Rough figures, taken from calculations and perturbed at random

approximate DFT-HSE06 predicts that a F_{O}-Sr_{Hf} pair in ferroelectric orthorhombic hafnium dioxide (remark: the host may rearrange around F_O–Sr_Hf(+1)) has a complex binding energy (F_{O}• + Sr_{Hf}× → (F_{O}–Sr_{Hf})•, positive means attraction) of 0.76 eV.
approximate DFT-HSE06 predicts that a F_{O}-H_{i} pair in C-type scandium(III) oxide has a complex binding energy (E_F at midgap, positive means attraction) of 0.15 eV.
approximate DFT-HSE06 gives a C_{Si}-Va_{Si} pair in 4H-carborundum (remark: C_Si–v_Si(-4) may not be converged; C_Si–v_Si can rearrange into a lower defect; at or just beyond a band edge in HSE06) an E(−3/−4) - E_VBM of 2.49 eV.
approximate DFT-HSE06 predicts that a Ga_{Zr}-Nb_{Zr} pair in monoclinic zirconium oxide has a complex binding energy (Ga_{Zr}′ + Nb_{Zr}• → (Ga_{Zr}–Nb_{Zr})×, positive means attraction) of 0.2 eV.
approximate DFT-HSE06 predicts that a Zr_{La}-Va_{O} pair in hexagonal lanthanum(III) oxide [P-3m1] has an E(+2/+1) - E_VBM of 4.34 eV.
approximate DFT-HSE06 gives an Y_{Al}-Zr_{Al} pair in sapphire (aluminium oxide) a complex binding energy (Y_{Al}× + Zr_{Al}• → (Y_{Al}–Zr_{Al})•, positive means attraction) of 0.61 eV.
approximate DFT-HSE06 gives a Sn_{In}-W_{In} pair in bixbyite indium sesquioxide [Ia-3] a complex binding energy (neutral defects, positive means attraction) of -0.76 eV.
approximate DFT-HSE06 predicts that a Cl_{S}-H_{i} pair in 2H-molybdenum(IV) sulfide [P63/mmc] has a complex binding energy (E_F at the VBM, positive means attraction) of -0.02 eV.
approximate DFT-HSE06 gives an Al_{Si}-Ga_{Si} pair in α-quartz silicon dioxide (remark: the host may rearrange around Al_Si–Ga_Si(+1)) a complex binding energy (Al_{Si}• + Ga_{Si}× → (Al_{Si}–Ga_{Si})•, positive means attraction) of 0.53 eV.
approximate DFT-HSE06 predicts that a Si_{Al}-Si_{Al} pair in w-aluminium nitride has a complex binding energy (Si_{Al}• + Si_{Al}• → (Si_{Al}–Si_{Al})••, positive means attraction) of -0.17 eV.
approximate DFT-HSE06 predicts that a F_{O}-N_{O} pair in hafnon (hafnium orthosilicate) (remark: the host may rearrange around F_O–N_O(-2); the host may rearrange around F_O(-1)) has a complex binding energy (F_{O}′ + N_{O}′ → (F_{O}–N_{O})′′, positive means attraction) of -0.17 eV.
approximate DFT-HSE06 gives a N_{O}-Va_{Al} pair in rhombohedral lanthanum aluminum oxide a complex binding energy (E_F at the CBM, positive means attraction) of -0.94 eV.
approximate DFT-HSE06 predicts that a Mg_{C}-S_{C} pair in C (carbon) [Fd-3m] has a complex binding energy (Mg_{C}′ + S_{C}•• → (Mg_{C}–S_{C})•, positive means attraction) of 3.93 eV.
approximate DFT-HSE06 predicts that a F_{O}-Li_{Mg} pair in rock salt magnesia has a complex binding energy (F_{O}• + Li_{Mg}′ → (F_{O}–Li_{Mg})×, positive means attraction) of 0.9 eV.
approximate DFT-HSE06 gives Si_{i} migration in rhombohedral lithium metatantalate [R3c] (+4 charge state) an E_mig for 3D diffusion of 2.42 eV.
approximate DFT-HSE06 gives a Sn_{Ge}-Va_{Ge} pair in zinc blende SiGe (an ordered alloy) (remark: Sn_Ge–v_Ge(0) can rearrange into a lower defect; Sn_Ge(0) can rearrange into a lower defect; v_Ge(0) can rearrange into a lower defect) a complex binding energy (neutral defects, positive means attraction) of 0.46 eV.
approximate DFT-HSE06 predicts that a Li_{Ga}-Si_{Ga} pair in hexagonal gallium(III) nitride has a complex binding energy (E_F at midgap, positive means attraction) of 1.55 eV.
approximate DFT-HSE06 predicts that a N_{O}-Va_{O} pair in sinoite (disilicon dinitride oxide) has an E(+1/0) - E_VBM of 2.03 eV.
approximate DFT-HSE06 predicts that a Va_{O}-H_{i} pair in tetragonal strontium titanium oxide [I4/mcm] (remark: sensitive to the host's soft mode; the perfect host can distort, which the reference lacks; the atom fills the vacancy) has a complex binding energy (neutral defects, positive means attraction) of 2.08 eV.
approximate DFT-HSE06 predicts that a Va_{Ca}-F_{i} pair in fluorite calcium difluoride has a complex binding energy (Va_{Ca}′ + F_{i}× → (Va_{Ca}–F_{i})′, positive means attraction) of 0.88 eV.
approximate DFT-HSE06 predicts that a Mg_{Hf}-N_{O} pair in HfZrO4 (hafnium zirconate) [Pc] (an ordered alloy) (remark: the host may rearrange around Mg_Hf–N_O(0)) has a complex binding energy (Mg_{Hf}′′ + N_{O}•• → (Mg_{Hf}–N_{O})×, positive means attraction) of 1.08 eV.
approximate DFT-r2SCAN predicts that Au migration by the vacancy mechanism in TiN [Fm-3m] (rock-salt, on Ti's site, paired with a vacancy of Ti) has an E_mig for 3D diffusion of 3.97 eV.
approximate DFT-HSE06 gives Pd_{i} migration in orthorhombic yttrium trifluoride [Pnma] (+2 charge state, unpaired electrons: 2) (remark: If the spin changes on the way, to 0 unpaired electrons, the barrier in HSE06 could be as low as 1.63 eV) a migration barrier along [0 1 0] of 1.53 eV.
approximate DFT-HSE06 gives La_{i} migration in β-gallia [C2/m] (+3 charge state) (remark: r2SCAN's barrier changed by +0.32 eV from the smaller supercell to the larger, so it may not be converged in the cell's size; In r2SCAN a form with the displaced host atom further from the guest, or the host further rearranged, lies up to 0.8 eV below the lowest compact form; The r2SCAN search in 90 sites also met a path whose top is at only about 1.1 eV) a migration barrier along [0 1 0] of 2.01 eV.
approximate DFT-HSE06 gives a Va_{Te}-Va_{Zn} pair in ZnTe (zinc telluride) [F-43m] an E(0/−2) - E_VBM of 1.81 eV.
approximate DFT-HSE06 gives Al on B's site next to N on B's site in h-BN [P63/mmc] an E(+2/+1) - E_VBM of 0.76 eV.
approximate DFT-HSE06 predicts that a Zn_{Ga}-Va_{Ga} pair in zinc blende gallium(III) arsenide (remark: Zn_Ga–v_Ga can rearrange into a lower defect; v_Ga can rearrange into a lower defect) has a complex binding energy (Zn_{Ga}′ + Va_{Ga}′′′ → (Zn_{Ga}–Va_{Ga})′′′′, positive means attraction) of -0.6 eV.
approximate DFT-HSE06 gives a Va_{Ge}-H_{i} pair in diamond-cubic germanium a complex binding energy (Va_{Ge}′ + H_{i}• → (Va_{Ge}–H_{i})×, positive means attraction) of 2.03 eV.
approximate DFT-r2SCAN gives Mn_{i} migration in zinc blende gallium(III) phosphide [F-43m] (neutral, unpaired electrons: 3) an E_mig for 3D diffusion of 1.05 eV.
approximate DFT-HSE06 predicts that In migration by the interstitial mechanism in SnO [P4/nmm] (tetragonal, charge +1) has a migration barrier in the (0 0 1) plane of 0.61 eV.
approximate DFT-HSE06 gives a Mg_{Si}-P_{Si} pair in β-trisilicon tetranitride an E_CBM - E(+1/0) of 6.03 eV.
approximate DFT-r2SCAN predicts that Al_{i} migration in zinc blende ZnSe [F-43m] (+3 charge state) (remark: In r2SCAN a form with the displaced host atom further from the guest, or the host further rearranged, lies up to 0.2 eV below the lowest compact form) has an E_mig for 3D diffusion of 1.74 eV.